Predictions of a model fitted to DFT for materials that may not exist:

Crystal & Space group & Functional & max. longitudinal piezo coefficient e [C m⁻²] \\
\hline
Li2HgTiS4 & Pmn2_1, orthorhombic & ML-r2SCAN & 0.28 \\
ordered MgSi0.875Sn0.125As0.5P1.5 & Cm, monoclinic & ML-r2SCAN+rVV10 and r2SCAN & 0.17 \\